Estimated by a model fitted to DFT

When Mn at a site normally held by Ga and an interstitial Mn atom side by side in zinc-blende GaP (space group F-43m) is calculated with estimated HSE06 (remark: shallow levels aren't counted), the transition level below conduction band (+1/0) is 1.49 eV.
We ran ML-HSE06 on the C_O-V_Al pair in α-Al2O3 (space group R-3c) (remark: shallow levels aren't counted) and found that its transition level below conduction band (-1/-3) is 3.46 eV.
We ran ML-HSE06 on substitutional iodine on the oxygen sublattice paired with an extra, interstitial copper atom in baddeleyite-type HfO2 (remark: shallow levels aren't counted) and found that its 0/-2 transition level relative to the CBM (downward) is 0.44 eV.